Predictions of a model fitted to DFT for possibly hypothetical materials

ML-r2SCAN, quasi-harmonic to first order gives AcScTeO6 (space group P-6c2) an α$_V$/3 at 300 K (r2SCAN) of 5 10⁻⁶/K.